These calculated values have been blurred a little, so none is exact.

According to approximate DFT-HSE06, the pairing energy (p-type limit, E$_F$ = E$_v$, > 0 is attractive) for a defect pair of an Ag-on-Cd substitution and an As-on-Te substitution (Ag$_{Cd}$–As$_{Te}$) in CdTe (remark: the host may rearrange around As_Te(+1)) equals about 0.5 eV.
As for a defect pair of a F-on-O substitution and a Mg-on-Al substitution (F$_{O}$–Mg$_{Al}$) in theta-Al$_2$O$_3$ (C2/m, #12), the pairing energy (F$_{O}^{-1}$ + Mg$_{Al}^{-1}$ ⇌ (F$_{O}$–Mg$_{Al}$)$^{-2}$, > 0 is attractive) with approximate DFT-HSE06 comes out at 0.47 eV.
The approximate PBE0 prediction for the pairing energy (Al$_{Hf}^{0}$ + F$_{O}^{+1}$ ⇌ (Al$_{Hf}$–F$_{O}$)$^{+1}$, > 0 is attractive) of a defect pair of an Al-on-Hf substitution and a F-on-O substitution (Al$_{Hf}$–F$_{O}$) in monoclinic HfO$_2$ is about 0.24 eV.
If approximate DFT-HSE06 is used for a vacancy of Zn next to a vacancy of Zn in zinc-blende ZnSe (F-43m) (remark: v_Zn–v_Zn can rearrange into a lower defect), the resulting pairing energy (V$_{Zn}^{-1}$ + V$_{Zn}^{-1}$ ⇌ (V$_{Zn}$–V$_{Zn}$)$^{-2}$, > 0 is attractive) is 0.4 eV.
Within approximate DFT-r2SCAN, the pairing energy (Ge$_{Si}^{0}$ + V$_{Si}^{-2}$ ⇌ (Ge$_{Si}$–V$_{Si}$)$^{-2}$, > 0 is attractive) for a defect pair of a Ge-on-Si substitution and a Si-site vacancy (Ge$_{Si}$–V$_{Si}$) in β-Si$_3$N$_4$ (remark: Ge_Si–v_Si can rearrange into a lower defect; v_Si can rearrange into a lower defect) comes to about 0.05 eV.
The predicted pairing energy (F$_{O}^{+1}$ + Sc$_{Mg}^{0}$ ⇌ (F$_{O}$–Sc$_{Mg}$)$^{+1}$, > 0 is attractive) for F on O's site next to Sc on Mg's site in MgO (Fm-3m), using approximate DFT-r2SCAN, is 0.14 eV.
For Zr on Hf's site next to interstitial H in HfO2 (Pca21), the pairing energy (Zr$_{Hf}^{0}$ + H$_{i}^{+1}$ ⇌ (Zr$_{Hf}$–H$_{i}$)$^{+1}$, > 0 is attractive) at the approximate DFT-r2SCAN level of theory is 0.15 eV.
The entry for a defect pair of a S-on-As substitution and an As-site vacancy (S$_{As}$–V$_{As}$) in CuAu-I ordered InGaAs$_2$ (compositionally ordered alloy) records the approximate DFT-HSE06 pairing energy (p-type limit, E$_F$ = E$_v$, > 0 is attractive) as about 0.06 eV.
The pairing energy (n-type limit, E$_F$ = E$_c$, > 0 is attractive) for a defect pair of a Ca-on-Al substitution and a N-on-O substitution (Ca$_{Al}$–N$_{O}$) in α-Al$_2$O$_3$, according to approximate DFT-HSE06, is about -0.88 eV.
Approximate PBE0 predicts the pairing energy (Si$_{In}^{+1}$ + Zn$_{In}^{0}$ ⇌ (Si$_{In}$–Zn$_{In}$)$^{+1}$, > 0 is attractive) for a defect pair of a Si-on-In substitution and a Zn-on-In substitution (Si$_{In}$–Zn$_{In}$) in bixbyite In$_2$O$_3$ (Ia-3, #206) to be about 0.60 eV.
Within the approximate DFT-HSE06 approximation, the pairing energy (E$_F$ = E$_v$ + E$_g$/2, > 0 is attractive) for a defect pair of substitutional Se and a monovacancy (Se$_{Si}$–V$_{Si}$) in Si takes the value about 2.21 eV.
Question: For Li on Ga's site next to Li on Ga's site in β-Ga2O3 (C2/m), what is the pairing energy (Li$_{Ga}^{-1}$ + Li$_{Ga}^{0}$ ⇌ (Li$_{Ga}$–Li$_{Ga}$)$^{-1}$, > 0 is attractive) in approximate PBE0? Answer: 1.22 eV.
System: a defect pair of an O-site vacancy and the H interstitial (V$_{O}$–H$_{i}$) in argutite (GeO$_2$) (remark: the atom fills the vacancy); functional: approximate DFT-r2SCAN; pairing energy (V$_{O}^{0}$ + H$_{i}^{+1}$ ⇌ (V$_{O}$–H$_{i}$)$^{+1}$, > 0 is attractive): 1.24 eV.
